Rough figures, taken from calculations and perturbed at random.

Going by approximate DFT-HSE06, the transition level (-3/-1) above Ev for an arsenic antisite on the gallium site complexed with a substitutional oxygen impurity at the arsenic site in ZB GaAs (remark: at or just beyond a band edge in HSE06) should be about 1.34 eV.
For reference, the approximate DFT-HSE06 donor level (0/+1) above Ev for a substitutional lithium impurity at the gallium site complexed with an interstitial lithium atom in hexagonal GaN is 0.3 eV.
With approximate PBE0, the triple donor level (+2/+3) above Ev for a substitutional nitrogen impurity at the oxygen site complexed with a substitutional strontium impurity at the zirconium site in m-ZrO2 is about 1.9 eV.
This section concerns a substitutional magnesium impurity at the boron site in h-BN, whose acceptor level (-1/0) above Ev in approximate PBE0 is about 2.10 eV.
Approximate DFT-HSE06 predicts the acceptor level (-1/0) above Ev for a substitutional oxygen impurity at the nitrogen site complexed with a silicon-site vacancy in beta-Si3N4 (remark: the host may rearrange around O_N–v_Si(0); the host may rearrange around O_N–v_Si(-1); O_N–v_Si can rearrange into a lower defect) to be about 0.91 eV.
Turning to a substitutional aluminum impurity complexed with a substitutional arsenic impurity in C (No. 227), the approximate DFT-HSE06 donor level (0/+1) above Ev amounts to 0.92 eV.
Entry for a substitutional germanium impurity at the silicon site complexed with an interstitial oxygen atom in 4H-SiC (No. 186): approximate DFT-r2SCAN donor level (0/+1) above Ev = about -0.2 eV.
With approximate DFT-r2SCAN, the donor level (0/+1) above Ev for a substitutional boron impurity at the silicon site complexed with a substitutional nitrogen impurity at the oxygen site in quartz (SiO2) (No. 154) is about 1.90 eV.
For a substitutional phosphorus impurity at the silicon site complexed with an interstitial hydrogen atom in zircon (ZrSiO4), the transition level (-2/0) above Ev expected from approximate DFT-HSE06 is about 5.5 eV.
Method: approximate DFT-HSE06; property: triple donor level (+2/+3) above Ev; structure: a substitutional yttrium impurity at the aluminum site complexed with an oxygen-site vacancy in α-Al2O3 (No. 167) (remark: a lower state of Y_Al–v_O(+3) may be missing); value: about -0.08 eV.
Approximate DFT-HSE06 puts the donor level (0/+1) above Ev for Al on Zn's site next to a vacancy of Zn in wurtzite ZnO (P63mc) at 0.09 eV.
In the case of a substitutional zinc impurity at the gallium site complexed with a gallium-site vacancy in zinc-blende GaAs (remark: Zn_Ga–v_Ga(0) can rearrange into a lower defect; the host may rearrange around Zn_Ga–v_Ga(0); the host may rearrange around Zn_Ga–v_Ga(-1); Zn_Ga–v_Ga can rearrange into a lower defect), the acceptor level (-1/0) above Ev from approximate DFT-HSE06 is 0.05 eV.
Estimated transition level (-3/-1) above Ev for a substitutional sulfur impurity at the oxygen site complexed with an interstitial nitrogen atom in monoclinic HfO2 (remark: S_O–N_i(-1) can rearrange into a lower defect; S_O–N_i(-3) may not be converged; S_O–N_i can rearrange into a lower defect; a level of S_O–N_i may be missing) (approximate PBE0): 3.80 eV.
We consider an interstitial hydrogen atom complexed with an interstitial hydrogen atom in A-type La2O3, for which the approximate PBE0 transition level (-2/0) above Ev is 3.88 eV.
Note that the approximate DFT-HSE06 triple acceptor level (-3/-2) above Ev for a tungsten-site vacancy complexed with a tungsten-site vacancy in 2H-WSe2 (No. 194) (remark: v_W–v_W(-3) may not be converged) is about 1.16 eV.
Approximate PBE0 transition level (-4/-1) above Ev for a substitutional phosphorus impurity at the silicon site complexed with a silicon antisite on the hafnium site in HfSiO4 (No. 141) (remark: P_Si–Si_Hf(-4) may not be converged; the host may rearrange around P_Si–Si_Hf(-4)): 6.0 eV.
Method: approximate DFT-r2SCAN; property: transition level (-1/+1) above Ev; structure: a substitutional hafnium impurity at the zirconium site complexed with an interstitial hydrogen atom in monoclinic ZrO2 (No. 14); value: about 3.12 eV.
